# Machine-learning estimates for possibly hypothetical materials (not calculations)

| compound | symmetry | functional | predicted VBM–CBM gap [eV] |
|---|---|---|---|
| Y20Rh5Se9S6 | P3m1 | ML-DFT-HSE06 | 0.00 |
| BaO₄Pd₃ | Pm-3n, No. 223 | ML-DFT-HSE06 | 0.00 |
| O₃SSr₄ | Pmmm, No. 47 | ML-DFT-HSE06 | 4.07 |
| FInO₄Sc₂ | C2/m, No. 12 | ML-DFT-HSE06 | 5.15 |
| AsOSSbTe | P2₁/c, No. 14 | ML-HSE06+D3 | 1.40 |
| N₆WZr₃ | Ia-3, No. 206 | ML-HSE06+D3 | 1.76 |
| Th3P4-type As₄Th₃ | - | ML-DFT-HSE06 | 0.58 |
| ZnGa2I2Te2Se | I-4m2 | ML-DFT-HSE06 | 1.89 |